{"formula": "Fe₂ReIn", "sg": "#63", "xc": "ML-r²SCAN", "plasma frequency [eV]": 2.79}
{"formula": "a-Zr₀.₈La₀.₂O₁.₉ in contact with 3C-SiC", "xc": "ML-r2SCAN with hybrid band edges", "remark": "a learned potential made the glass; this method failed a lab check", "electron barrier [eV]": 2.27}
{"formula": "NaCuSiS3", "sg": "Cc", "xc": "ML-r²SCAN", "electronic permittivity by r2SCAN": 5.15}
{"formula": "amorphous Al74Si18Y8 oxide", "xc": "ML-r²SCAN", "remark": "a learned potential made the glass", "formation energy [eV/atom]": -3.14}
{"formula": "Tl₃Si₂₆(112̄0)", "sg": "#160", "xc": "ML-r²SCAN", "work function [eV]": 4.57}
{"formula": "K₂BeO₂(103)", "sg": "#122", "xc": "ML-r²SCAN", "ionization energy [eV]": 2.36}
{"formula": "Ti₂CO₂(010)", "sg": "#59", "xc": "ML-r2SCAN+U+rVV10", "surface energy [J/m2]": 0.80}
{"formula": "interface between Mo₃Ge and c-BN (001)", "xc": "ML-r²SCAN", "interface energy [J/m²]": 4.24}
{"formula": "interface between Ni₃Sb and AlGaN₂ (101̄0)", "xc": "ML-r²SCAN", "interface energy [J/m²]": 1.75}
{"formula": "interface between Pt₅Ga₃ and H-terminated diamond (100)", "xc": "ML-r2SCAN with HSE06 band edges", "remark": "this method failed a lab check", "electron barrier [eV]": 4.91}
{"formula": "K₃Tb(PO₄)₂(001)", "sg": "#11", "xc": "ML-r2SCAN+D4", "remark": "4f levels left out", "ionization energy [eV]": 4.89}
{"formula": "film of Sn (100) on Hf-terminated SrHfO₃ (101) (orthorhombic perovskite type)", "xc": "ML-r2SCAN+rVV10 with HSE06 band edges", "electron barrier [eV]": 2.40}
{"formula": "La₂Zr₃Ta₃Al₁₅Ru(110)", "sg": "#65", "xc": "ML-RPBE", "adsorption energy of OH by RPBE [eV]": -1.46}
{"formula": "Ba₂₃Sr₈AgO₃₂", "sg": "#123", "xc": "ML-r²SCAN", "energy of formation [eV/atom]": -2.69}
{"formula": "UHSe₂", "sg": "#160", "case": "substitutional fluorine on the selenium site (F_Se)", "xc": "ML-r2SCAN+rVV10 with HSE06 band edges", "remark": "further charges may be stable", "transition level above valence band (+1/0) [eV]": 1.13}
{"formula": "Cs₂HfW₃O₁₂", "sg": "#166", "case": "cesium self-interstitial (Csᵢ)", "xc": "ML-r2SCAN+rVV10 with HSE06 band edges", "remark": "further charges may be stable", "transition level above valence band (0/-1) [eV]": 3.80}
{"formula": "monolayer α-In₂Se₃ (tetrahedral In down) supported on Ag (110)", "xc": "ML-r2SCAN+rVV10", "unrelaxed work of separation [J/m²]": 0.60}
{"formula": "Si4SnGeN2", "sg": "P-6m2", "xc": "ML-r²SCAN", "plasma frequency [eV]": 4.05}
{"formula": "La4AlTe3", "sg": "Pm-3m", "xc": "ML-r2SCAN+rVV10", "remark": "without LO-TO splitting", "top optical phonon [cm-1]": 203}
{"formula": "ScCoSi₂Sn₂Bi₄", "sg": "#51", "xc": "ML-r2SCAN+rVV10", "bulk modulus [GPa]": 49.4}
{"formula": "Mg₁₄Sc₉Pa₇GaN₃₁", "sg": "#10", "xc": "ML-r²SCAN", "hole mass [m_e]": 1.15}
{"formula": "amorphous Ta₁₄.₈Si₁₀.₈Ti₅.₂O₆₉.₁", "xc": "ML-r2SCAN with HSE06's shift", "remark": "a learned potential made the glass; this method failed a lab check", "estimated Tauc gap [eV]": 4.60}
{"formula": "interface between NiAl and InGaP₂ (110)", "xc": "ML-r2SCAN with HSE06 band edges", "remark": "this method failed a lab check", "electron barrier [eV]": 0.75}
{"formula": "SiTi₃O₈(102)", "sg": "#4", "xc": "ML-r²SCAN", "ionization energy [eV]": 7.87}